Within ML-r2SCAN+rVV10, C16H13NO3Se (space group P-1, triclinic) is found to have a hole effective mass m_p* of 8 mₑ.
Bi2SmO4I (space group P4/mmm, tetragonal) was studied in ML-r²SCAN, where its hole effective mass m_p* equals 0.8 mₑ.
Within ML-r2SCAN+rVV10, ScCe2Cs3Te6 (space group I212121, orthorhombic) is found to have a hole effective mass m_p* of 32 mₑ.
Hg2Ni3TeO8 (space group C2/m) was studied in ML-r2SCAN+U, where its hole effective mass m_p* equals 2.2 mₑ.
dysprosium fluorosulfide (space group P4/nmm, tetragonal) was studied in ML-r2SCAN+rVV10, where its hole effective mass m_p* equals 0.7 mₑ.
Within ML-r²SCAN, Ca2SnF8 (space group Cm) is found to have a hole effective mass m_p* of 11 mₑ.
CsRbSc2O4 (space group P-6m2) was studied in ML-r2SCAN+rVV10, where its hole effective mass m_p* equals 2.6 mₑ.
Within ML-r2SCAN+rVV10, Co2K6O5F2 (space group Pnma, orthorhombic) is found to have a hole effective mass m_p* of 28 mₑ.
Within ML-r²SCAN, HfHg3O2F6 (space group P-3m1, trigonal) is found to have a hole effective mass m_p* of 3 mₑ.
LaOI (space group F-43m) was studied in ML-r²SCAN, where its hole effective mass m_p* equals 1.2 mₑ.
Within ML-r2SCAN+rVV10, BaRbAsS4 (space group P21/m, monoclinic) is found to have a hole effective mass m_p* of 1.2 mₑ.
Within ML-r2SCAN+U, NaCrP2O7 (space group P21) is found to have a hole effective mass m_p* of 8 mₑ.
CrTe2I (space group C2/m, monoclinic) was studied in ML-r2SCAN+rVV10, without spin-orbit coupling, averaged at 300 K, over all directions, where its average effective mass of holes equals 0.6 mₑ.
TaHfAlO6 (space group P42nm, tetragonal) was studied in ML-r²SCAN, where its hole effective mass m_p* equals 1.8 mₑ.
Within ML-HSE06 with spin-orbit coupling where it matters, averaged at 300 K, over all directions, MgHg2Be3Te6 (space group C2) is found to have an average hole effective mass (HSE06) of 0.5 mₑ.
CaZr2Ge2Pb3O12 (space group R3m, rhombohedral) was studied in ML-r²SCAN, where its hole effective mass m_p* equals 1.4 mₑ.